CdHfMo3O12 in P63/m was studied in ML-r²SCAN (remark: without LO-TO splitting), where its highest-frequency Γ mode without LO–TO splitting equals 1020 cm-1.
Within ML-r²SCAN, Ba2TiO4 in Pnma (remark: without LO-TO splitting) is found to have a highest-frequency Γ mode without LO–TO splitting of 800 cm-1.
TiRhIn in Cm was studied in ML-r²SCAN (remark: without LO-TO splitting), where its highest-frequency Γ mode without LO–TO splitting equals 259 cm-1.
Within ML-r²SCAN, Sr3Y16AgIr4 in P3 (remark: without LO-TO splitting) is found to have a highest-frequency Γ mode without LO–TO splitting of 181 cm-1.
K3As in P63/mmc was studied in ML-r²SCAN+rVV10 (remark: without LO-TO splitting), where its highest-frequency Γ mode without LO–TO splitting equals 142 cm-1.
Rb3InO3 in P2/m was studied in ML-r²SCAN+U (remark: without LO-TO splitting), where its highest-frequency Γ mode without LO–TO splitting equals 574 cm-1.
RbNaCuSi4O10 in P1 was studied in ML-r²SCAN (remark: without LO-TO splitting), where its highest-frequency Γ mode without LO–TO splitting equals 1144 cm-1.
Within ML-r²SCAN, Mg2VN3 in Cmc21 (remark: without LO-TO splitting) is found to have a highest-frequency Γ mode without LO–TO splitting of 879 cm-1.